# Surrogate-model predictions for possibly hypothetical materials (not first-principles results)

compound, symmetry, system, functional, ionization potential (IP) [eV]
Li5SbTe, P4/mmm, (001) surface, ML-r²SCAN, 3.5